ML-r2SCAN predicts that Li17NaO9 in Imm2 has a hole effective mass of 4 m₀.
ML-r²SCAN+rVV10 with HSE06 band edges gives the Ru(0001)/HfGeO4(112) interface an n-type barrier height of 2.9 eV.
ML-r2SCAN gives Cu4LaSiP2 in P4/nmm a plasma energy ħω_p of 4.2 eV.
ML-r2SCAN predicts that MnN2H4SeO4 in Pccn (remark: without LO-TO splitting) has a highest optical phonon frequency at Γ of 3493 1/cm.